Estimates for ideal, clean interfaces

V$_3$B$_2$(110) on top of TiCoSb(110) / ML-predicted r2SCAN+rVV10 (remark: this method failed a lab check: work of separation) / work of separation: 4.29 J/m^2
Sb(0001) on top of RbTbSe$_2$(0001) / ML-predicted r2SCAN+rVV10 (remark: this method failed a lab check: work of separation) / work of separation: 0.25 J/m^2
Ni$_2$Si(101) on top of hexagonal Co(0001) / ML-predicted r2SCAN+rVV10 / work of separation: 4.27 J/m^2
ZnCN$_2$(110) on top of Na$_2$Te(111) / ML-predicted r2SCAN+rVV10 / work of separation: 0.4 J/m^2
ZrRu(110) on top of FeSi(110) / ML-predicted r2SCAN+rVV10 (remark: this method failed a lab check: work of separation) / work of separation: 4.38 J/m^2
Fm-3m NbN(100) on P42/mnm RuO2(110) / ML-predicted r2SCAN+rVV10 / work of separation: 3.38 J/m^2
PtTe(0001) on top of CuAu$_3$(110) / ML-predicted r2SCAN+rVV10 / work of separation: 1.27 J/m^2
HfTe$_3$(001) on top of Zr$_5$Si$_3$(10$\bar{1}$1) / ML-predicted r2SCAN+rVV10 / work of separation: 2.2 J/m^2
Ti$_3$SiC$_2$(10$\bar{1}$2) on top of TiSi$_2$(111) (Fddd) / ML-predicted r2SCAN+rVV10 / work of separation: 2.49 J/m^2
TaSi$_2$(10$\bar{1}$0) on top of CuRhO$_2$(10$\bar{1}$4) / ML-predicted r2SCAN+rVV10 (remark: this method failed a lab check: work of separation) / work of separation: 3.59 J/m^2
Ni$_5$Ge$_3$(110) on top of Co$_2$Si(100) / ML-predicted r2SCAN+rVV10 / work of separation: 4.39 J/m^2
As$_2$Se$_3$(010) on top of BaPbO$_3$(121) / ML-predicted r2SCAN+rVV10 / work of separation: 0.71 J/m^2
Tm(10$\bar{1}$1) on top of LiRhO$_2$(0001) / ML-predicted r2SCAN+rVV10 (remark: this method failed a lab check: work of separation) / work of separation: 2.71 J/m^2
HfIr$_3$(100) on top of Pt(100) / ML-predicted r2SCAN+rVV10 / work of separation: 6.79 J/m^2
P6/mmm ThNi2(10-11) on Fd-3m PrMg2(110) / ML-predicted r2SCAN+rVV10 / work of separation: 2.46 J/m^2
NbO(100) on top of ScNiBi(110) / ML-predicted r2SCAN+rVV10 (remark: this method failed a lab check: work of separation) / work of separation: 2.43 J/m^2
P-6m2 TaN(10-10) on P4mm PbTiO3(100) / ML-predicted r2SCAN+rVV10 (remark: this method failed a lab check: work of separation) / work of separation: 0.64 J/m^2
Ti$_5$Se$_4$(110) on top of InTaO$_4$(010) / ML-predicted r2SCAN+rVV10 (remark: this method failed a lab check: work of separation) / work of separation: 1.26 J/m^2
R-3m Sb(0001) on I41/amd Sn(100) / ML-predicted r2SCAN+rVV10 / work of separation: 0.51 J/m^2
SrCl$_2$(110) on top of RuIn$_3$(101) / ML-predicted r2SCAN+rVV10 / work of separation: 0.63 J/m^2
ZrSi$_2$(010) on top of Zr$_2$Si(101) / ML-predicted r2SCAN+rVV10 / work of separation: 3.63 J/m^2
TaRuSb(100) on top of Na$_3$OCl(100) / ML-predicted r2SCAN+rVV10 / work of separation: 1.72 J/m^2
LaLuO$_3$(100) on top of AlAs(110) / ML-predicted r2SCAN+rVV10 / work of separation: 2.02 J/m^2
SrSn(001) on top of Mg(0001) / ML-predicted r2SCAN+rVV10 / work of separation: 0.96 J/m^2
Y(0001) in contact with Mo$_2$C(110) / ML-predicted r2SCAN+rVV10 (remark: this method has passed no lab check, and failed one on pairs that react) / work of separation: 3.62 J/m^2
YPt$_3$(100) on top of YMg(110) / ML-predicted r2SCAN+rVV10 / work of separation: 4.53 J/m^2
AlTi$_4$N$_3$(0001) on top of Pd$_4$S(110) / ML-predicted r2SCAN+rVV10 / work of separation: 4.99 J/m^2
TbAs(100) on top of CaMg$_2$As$_2$(10$\bar{1}$1) / ML-predicted r2SCAN+rVV10 (remark: this method failed a lab check: work of separation) / work of separation: 0.75 J/m^2
YbHg(110) on top of LaYO$_3$(001) / ML-predicted r2SCAN+rVV10 (remark: this method failed a lab check: work of separation) / work of separation: 1.66 J/m^2
YB$_{12}$(111) on top of Li(110) / ML-predicted r2SCAN+rVV10 / work of separation: 3.09 J/m^2
Im-3m V(100) on Pm-3n V3Si(100) / ML-predicted r2SCAN+rVV10 / work of separation: 4.62 J/m^2
Fe(110) in contact with IrO$_2$(101) / ML-predicted r2SCAN+rVV10 (remark: this method has passed no lab check, and failed one on pairs that react) / work of separation: 4.08 J/m^2